Within ML-G0W0 with spin-orbit coupling, monoclinic K₈Zn₃SnTe₄O₂₄ (P2₁/c, monoclinic) is found to have an estimated energy band gap of 3.66 eV.
Within ML-DFT-r2SCAN, dilute-limit Sb incorporation in cubic Mn (P4₁32, cubic) is found to have an enthalpy of dissolution of the solute from its elemental form of -0.15 eV.